{"formula": "orthorhombic SrCa9GaAs (strontium calcium gallium arsenide)", "sg": "Cmmm", "xc": "ML-DFT-r2SCAN", "rigidity modulus [GPa]": 12.4}
{"formula": "Pm-3m LuMg(100) on F-43m BAs(110)", "xc": "ML-r2SCAN+rVV10", "remark": "this method failed a lab check", "W_sep [J m⁻²]": 2.86}